Estimates, from a fitted model

For each compound: ML-estimated lattice constant a [Angstrom]; ML-estimated Debye temperature Θ_D [kelvin]; ML-estimated temperature of fusion [kelvins]
ZrOAl [P-62c, hexagonal] = 4.222 509 2054
HfTaMoRh [Pm-3m, cubic] = 4.565 332 2412
CdZn2Si2 [I4/mmm] = 4.222 312 796
CeO0.15F0.85ScCr2 [P4/nmm, tetragonal] = 4.563 307 1467
Sr0.94Cr1.1Te0.9Ni6 [P312, trigonal] = 5.780 299 1423
ZrSe3O8 [Ia-3] = 11.43 289 924
Lu8S [P-62m, hexagonal] = 8.78 185 1800
Ba3Ga2Si3 [P63/mmc, hexagonal] = 4.722 271 1321
SrCeTi2O5 [P4/nmm, tetragonal] = 4.154 478 2207
TiNb3Te6 [P6322, hexagonal] = 7.99 234 1609
K2AgWF6 [Fm-3m, cubic] = 8.23 213 921
Al8Co17V17Sc8Fe17Ni33 [Fm-3m, cubic] = 6.62 412 1343
Nb0.81Ti0.19 [Im-3m] = 3.359 268 2225
SmHg2 [P6/mmm] = 4.918 183 1362
Sr0.9955Pr0.003Ti0.51Zr0.49O3 [I4/mcm, tetragonal] = 5.583 515 2492
Cs9Fe4O3 [I23, cubic] = 8.99 116 749
Cs3YbGe2O7 [P63/mcm, hexagonal] = 8.56 267 1584
AgMnC3O3 [Fm-3m, cubic] = 7.87 280 935
TbHgAsS [R-3m, rhombohedral] = 4.168 206 1360
YSi4Ru4 [I41/acd, tetragonal] = 8.72 449 1992
Ni0.75Mg0.25F2 [P42/mnm, tetragonal] = 4.852 506 1504
GaIn(SiO3)3 [P-6c2, hexagonal] = 7.50 571 1847
NdAlNi4 [P6/mmm, hexagonal] = 5.197 379 1547
Ho0.7Ta0.3 [P6/mmm] = 6.106 198 1713